Estimates for ideal, clean interfaces

| crystal | method | remark | work of separation [J/m2] |
|---|---|---|---|
| vanadium(110) deposited on indium monotelluride (110) | surrogate r2SCAN+rVV10 | - | 2.36 |
| P63/mmc Hf(0001) on Pm-3m VRh3(100) | surrogate r2SCAN+rVV10 | - | 5.71 |
| In(101) on YSi(111) (CrB structure) | surrogate r2SCAN+rVV10 | this method has passed no lab check, and failed one on pairs that react | 1.35 |
| hexagonal gallium nitride (11-20) deposited on barium orthovanadate (0001) | surrogate r2SCAN+rVV10 | - | 0.69 |